Surrogate-model predictions

Ga2O3 (C2/m), Na(Ga) diffusing via V(Ga), q = -5, β-phase / ML-HSE06 / kinetic barrier to long-range diffusion 1.97 eV